At the ML-r2SCAN+rVV10 with HSE06 band edges level, the H(P) defect in SrCaP₂ (space group P6̄2m) (remark: further charges may be stable) shows a trap level Et − Ev (0/-) of 0.68 eV.
At the ML-HSE06 level, Nb on Zr's site in Rh2Zr2O7 (space group Fd-3m) (remark: further charges may be stable) shows a trap level Et − Ev (0/-) of 2.70 eV.
At the ML-DD-RSH-CAM level, the Pt(Mg) defect in Sc₂MgPtSe₆ (space group P2₁/c) (remark: further charges may be stable) shows a trap level Et − Ev (0/-) of 1.29 eV.
At the ML-r2SCAN with HSE06 band edges level, the Mg(Am) defect in Mg₂AmNbO₆ (space group R3) (remark: further charges may be stable) shows a trap level Et − Ev (0/-) of 1.15 eV.